Surrogate-model predictions for materials that may not exist (not simulated directly).

Crystal  Method  Remark  Energy of formation per atom [eV per atom]
amorphous Ge0.09Si0.1S0.81  ML-r2SCAN+D3  a learned potential made the glass  -0.23
amorphous Ge0.02As0.05Se0.93  ML-r2SCAN+D3  a learned potential made the glass  0.06
amorphous Ge0.03As0.34Te0.52S0.11  ML-r2SCAN+D3  a learned potential made the glass  0.08
amorphous As0.15Sb0.11Se0.74  ML-r2SCAN+D3  a learned potential made the glass  0.00
amorphous Al0.72Mg0.24Si0.04O1.4  ML-r²SCAN  a learned potential made the glass  -3.05
amorphous SiMgSrOxNy (Si:Mg:Sr = 43:40:17, O:N = 81:19)  ML-r²SCAN  a learned potential made the glass  -2.63
amorphous Ti40Si27Ta18La15 oxide  ML-r²SCAN  a learned potential made the glass  -3.07
amorphous Si90Mg10 oxide  ML-r²SCAN  a learned potential made the glass  -2.91
amorphous SiYOxNy (Si:Y = 69:31, O:N = 60:40)  ML-r²SCAN  a learned potential made the glass  -2.39
amorphous Ge0.18Si0.25Se0.57  ML-r2SCAN+D3  a learned potential made the glass  -0.25
amorphous SiTaOxNy (Si:Ta = 92:8, O:N = 60:40)  ML-r²SCAN  a learned potential made the glass  -2.05
amorphous Ge0.45Te0.44S0.11  ML-r2SCAN+D3  a learned potential made the glass  0.00
amorphous Ge17Sb23As17S43  ML-r2SCAN+D3  a learned potential made the glass  -0.11
amorphous Sb30Ta8S62  ML-r2SCAN+D3  a learned potential made the glass  -0.29
amorphous Si50La43Ti7 oxide  ML-r²SCAN  a learned potential made the glass  -3.33
a-SiO2–MgO–TiO2 (76 mol% SiO2, 15 mol% MgO, 9 mol% TiO2)  ML-r²SCAN  a learned potential made the glass  -2.92
amorphous Ta51Si32La17 oxide  ML-r²SCAN  a learned potential made the glass  -3.08
amorphous LaGaTiOxNy (La:Ga:Ti = 51:45:4, O:N = 83:17)  ML-r²SCAN  a learned potential made the glass  -2.63
amorphous SiAlTiOxNy (Si:Al:Ti = 86:10:4, O:N = 76:24)  ML-r²SCAN  a learned potential made the glass  -2.41
amorphous Al62La38 oxide  ML-r²SCAN  a learned potential made the glass  -3.36
amorphous GaLaScOxNy (Ga:La:Sc = 62:33:5, O:N = 67:33)  ML-r²SCAN  a learned potential made the glass  -2.15
amorphous SiSrTaOxNy (Si:Sr:Ta = 42:33:25, O:N = 92:8)  ML-r²SCAN  a learned potential made the glass  -2.94
amorphous Si53Mg28Sc19 oxide  ML-r²SCAN  a learned potential made the glass  -3.06
amorphous Ge0.23Si0.14Sb0.1Te0.38Se0.15  ML-r2SCAN+D3  a learned potential made the glass  -0.01
amorphous Ge0.12Si0.14As0.26Te0.04S0.44  ML-r2SCAN+D3  a learned potential made the glass  -0.26
amorphous Ga0.11Ge0.1As0.43Se0.36  ML-r2SCAN+D3  a learned potential made the glass  -0.13
amorphous Si69Ta22Al9 oxynitride with 20% N  ML-r²SCAN  a learned potential made the glass  -2.48
amorphous Sn0.09Ga0.08Se0.83  ML-r2SCAN+D3  a learned potential made the glass  -0.12
amorphous Ti0.54Al0.25Si0.21O1.875  ML-r²SCAN  a learned potential made the glass  -2.98
amorphous TiSiOxNy (Ti:Si = 57:43, O:N = 90:10)  ML-r²SCAN  a learned potential made the glass  -2.73
amorphous Ga0.04Ge0.31As0.12Sb0.27Te0.26  ML-r2SCAN+D3  a learned potential made the glass  0.02
amorphous Si0.53La0.39Ta0.08O1.845  ML-r²SCAN  a learned potential made the glass  -3.27